Properties predicted by machine learning for materials that may not exist (not simulated directly)

| Formula | Method | Conduction band offset of V2O5 with respect to PbI2 [eV] |
|---|---|---|
| monoclinic V2O5(001) on hexagonal PbI2(0001) [4H polytype] | ML-r²SCAN+rVV10 with HSE06 band edges | -1.7 |